{"compound": "AsBr2CrH16In8O4 (0 0 1)", "space_group": "P-1", "system": "from the bulk band edges", "method": "ML-r2SCAN+rVV10", "E_vac − E_VBM [eV]": 5.10}